These calculated values have been blurred a little, so none is exact

Formula & Symmetry & System & Functional & Remark & Result \\
\hline
3C-silicon carbide & F$\bar{4}$3m, cubic & defect pair of C on the Si site and a Si monovacancy (CSi–VSi) & approximate hybrid DFT (HSE06) & C_Si–v_Si can rearrange into a lower defect & transition level below conduction band (0/-1) 0.41 eV \\
IGZO & P2/m, monoclinic & defect pair of a Sn substitutional on Ga and an O monovacancy (SnGa–VO), ordered arrangement of the alloy atoms & approximate hybrid DFT (HSE06) & - & transition level below conduction band (+3/+1) 2.14 eV \\